Estimated by a model fitted to DFT

According to ML-HSE06, interstitial Cu next to interstitial Li in wurtzite GaN has a binding energy with pair and constituents neutral of 1.09 eV.